Learned estimates of DFT results for known or invented materials (not simulated directly).

[ML-r²SCAN] Si₂Mo₆Pt (space group P2/m): Drude plasma energy ħΩ_p = 3.52 eV
[ML-r²SCAN] Sc₄Co₄N (space group C2/m): Drude plasma energy ħΩ_p = 1.91 eV
[ML-r²SCAN] V₁₂PtGe₃ (space group Pmmm): Drude plasma energy ħΩ_p = 2.06 eV
[ML-r²SCAN] Ba₂Lu₄Cd₅ (space group Fmmm): Drude plasma energy ħΩ_p = 2.58 eV
[ML-r²SCAN] Ir3GaAs2 (space group Pnma): Drude plasma energy ħΩ_p = 2.92 eV
[ML-r²SCAN] La₂Pd₄CuP₃ (space group P4̄m2): Drude plasma energy ħΩ_p = 3.48 eV
[ML-r²SCAN] LaThTe₆ (space group Amm2): Drude plasma energy ħΩ_p = 5.64 eV
[ML-r²SCAN, from the Fermi surface] Na10Sc3Ta9Nb6Cd2O45 (space group I4/mmm): average plasma frequency ωp = 2.42 eV
[ML-r²SCAN+rVV10] Ba₂MnScTe₅ (space group I4mm): Drude plasma energy ħΩ_p = 1.94 eV
[ML-r²SCAN] Ba₃Rh₄Co₂ (space group C2/m): Drude plasma energy ħΩ_p = 2.11 eV
[ML-r²SCAN] MgAl₂ (space group P6₃/mmc): Drude plasma energy ħΩ_p = 6.90 eV
[ML-r²SCAN] Ba₂Co₂Ge₂C (space group P1̄): Drude plasma energy ħΩ_p = 2.04 eV
[ML-r²SCAN] La₆AuCd₂ (space group Fmmm): Drude plasma energy ħΩ_p = 2.96 eV
[ML-r²SCAN] MgZrZnPt4Pb (space group F-43m): Drude plasma energy ħΩ_p = 4.85 eV
[ML-r²SCAN+rVV10] AgAuTe (space group C2/m): Drude plasma energy ħΩ_p = 2.00 eV
[ML-r²SCAN] TiNb₂Ni₁₈Mo₃ (space group P1̄): Drude plasma energy ħΩ_p = 2.38 eV